These calculated values have been blurred a little, so none is exact

hexagonal La₂O₃, N-Zr pair (N_{O}–Zr_{La}) by approximate HSE06 (remark: the host may rearrange around N_O–Zr_La(+5); N_O–Zr_La(+5) may not be converged) -> (+5/+3) level relative to the valence band maximum 1.65 eV
4H-SiC (P63mc), Mg on Si's site next to Sc on Si's site by approximate HSE06 -> binding energy Eb for (Mg_{Si}–Sc_{Si})⁻¹ formed from Mg_{Si}⁰ + Sc_{Si}⁻¹ (energy released on pairing) -0.07 eV
SiGe (F-43m, #216), Wᵢ migration, ordered zinc-blende, charge state 0 by approximate r2SCAN (remark: At the highest saddle the closed shell isn't the lowest electronic state; If the spin changes on the way, to 2 unpaired electrons, the barrier in r2SCAN could be as low as 2.16 eV; If the spin changes on the way, to 2 unpaired electrons, the barrier in HSE06 could be as low as 2.18 eV; If the spin changes on the way, to 4 unpaired electrons, the barrier in r2SCAN in the smaller cell could be as low as 2.20 eV) -> energy barrier for three-dimensional migration 2.89 eV
ZrHfO₄ (Pc, #7), Taᵢ migration, ordered ferroelectric, charge state +2, unpaired electrons: 1 by approximate HSE06 -> migration barrier Em in the [0 0 1] direction 3.04 eV
GaAs, S-H pair (S_{As}–Hᵢ) by approximate HSE06 -> binding energy Eb for (S_{As}–Hᵢ)⁰ formed from S_{As}⁺¹ + Hᵢ⁻¹ (energy released on pairing) 0.85 eV
polar orthorhombic HfO₂ (Pca2₁, #29), Mg-Ti pair (Mg_{Hf}–Ti_{Hf}) by approximate HSE06 (remark: the host may rearrange around Mg_Hf–Ti_Hf(+1); a lower state of Mg_Hf–Ti_Hf(+1) may be missing; the host may rearrange around Mg_Hf(+1); the host may rearrange around Ti_Hf(+2)) -> binding energy Eb for Fermi level at the host's own trapped hole's level (energy released on pairing) 0.9 eV
low quartz (SiO₂), Ge-vacancy pair (Ge_{Si}–V_{O}) by approximate HSE06 -> binding energy Eb for neutral pair from neutral constituents (energy released on pairing) 1.24 eV
ZnGaInO₄ (P2/m, #10), N-vacancy pair (N_{O}–V_{Zn}), an ordered alloy by approximate HSE06 (remark: N_O–v_Zn(+3) can rearrange into a lower defect; the host may rearrange around N_O–v_Zn(+3); N_O–v_Zn(+2) can rearrange into a lower defect; the host may rearrange around N_O–v_Zn(+2); N_O–v_Zn can rearrange into a lower defect) -> (+3/+2) level's depth below the conduction band minimum 1.1 eV
AlN, Ti-H pair (Ti_{Al}–Hᵢ) by approximate HSE06 -> (0/-1) level relative to the valence band maximum 3.62 eV
C (Fd-3m), B migration by the interstitial mechanism, diamond-cubic, charge +1 by approximate HSE06 -> energy barrier for three-dimensional migration 0.6 eV
bixbyite In₂O₃, C-C pair (C_{O}–C_{O}) by approximate HSE06 (remark: C_O–C_O(+8) is lower with its parts further apart; C_O–C_O(+8) may not be converged; the host may rearrange around C_O(+4); a level of C_O–C_O may be missing) -> binding energy Eb for (C_{O}–C_{O})⁺⁸ formed from C_{O}⁺⁴ + C_{O}⁺⁴ (energy released on pairing) -4.03 eV
GaN, Mn-Zn pair (Mn_{Ga}–Zn_{Ga}) by approximate HSE06 -> binding energy Eb for neutral pair from neutral constituents (energy released on pairing) 1.12 eV
2H-WSe₂, vacancy-vacancy pair (V_{Se}–V_{W}) by approximate HSE06 (remark: v_Se–v_W(-3) may not be converged; the host may rearrange around v_Se–v_W(-2)) -> (-2/-3) level relative to the valence band maximum 2.04 eV
α-SnO (P4/nmm), F on O's site next to In on Sn's site by approximate HSE06 -> binding energy Eb for neutral pair from neutral constituents (energy released on pairing) 0.73 eV
Si, Ga-Fe pair (Ga_{Si}–Feᵢ) by approximate HSE06 -> binding energy Eb for (Ga_{Si}–Feᵢ)⁰ formed from Ga_{Si}⁻¹ + Feᵢ⁺¹ (energy released on pairing) 0.22 eV
rutile GeO2 (P42/mnm), N on O's site next to N on O's site by approximate HSE06 -> binding energy Eb for (N_{O}–N_{O})⁺² formed from N_{O}⁰ + N_{O}⁺² (energy released on pairing) 2.37 eV